Values estimated by a neural network (not first-principles results).

ML-r²SCAN predicts that crystalline Ni3Al on amorphous ZrO2 (remark: a learned potential made the glass) has an unrelaxed W_sep of 1.8 J/m2.

ML-r²SCAN gives amorphous SiO2 covered by Zn3Pt (remark: a learned potential made the glass) an unrelaxed W_sep of 0.3 J/m2.

ML-r²SCAN predicts that amorphous ZrO2 covered by SrSb (remark: a learned potential made the glass) has an unrelaxed W_sep of 1.8 J/m2.

ML-r²SCAN gives amorphous HfO2 covered by Lu3Mo (remark: a learned potential made the glass) an unrelaxed W_sep of 3.8 J/m2.